Estimated by a model fitted to DFT

Q: What does ML-estimated r²SCAN+rVV10 give for Pm-3n V3Sb(100) on R-3m BaSiF6(10-10) (remark: this method failed a lab check: work of separation)?
A: The work per unit area to separate the interface into two free surfaces is 0.6 J m⁻².

Q: What does ML-estimated r²SCAN+rVV10 give for tetragonal WSi₂(001) on hexagonal Re(101̄0)?
A: The work per unit area to separate the interface into two free surfaces is 5 J m⁻².

Task: estimate the ML-estimated r²SCAN+rVV10 result for P-3m1 La2O3(01-11) on P4/nmm LaOF(101).
Answer: work per unit area to separate the interface into two free surfaces 1.2 J m⁻²

Q: What does ML-estimated r²SCAN+rVV10 give for tetragonal Pt₂Si(112) on cubic Laves phase NdMg₂(111)?
A: The work per unit area to separate the interface into two free surfaces is 3.3 J m⁻².

Q: What does ML-estimated r²SCAN+rVV10 give for orthorhombic Ru₅Si₃(110) on hexagonal Co(101̄0)?
A: The work per unit area to separate the interface into two free surfaces is 4.5 J m⁻².

Q: What does ML-estimated r²SCAN+rVV10 give for Fm-3m CoSi2(110) on P4/mmm CuAu(110)?
A: The work per unit area to separate the interface into two free surfaces is 3 J m⁻².

Q: What does ML-estimated r²SCAN+rVV10 give for cubic LaCd(110) on cubic Si(111) (remark: this method failed a lab check: work of separation)?
A: The work per unit area to separate the interface into two free surfaces is 2.7 J m⁻².

Q: What does ML-estimated r²SCAN+rVV10 give for rock-salt NbN(100) on tetragonal Ta₂Ni(101)?
A: The work per unit area to separate the interface into two free surfaces is 3.9 J m⁻².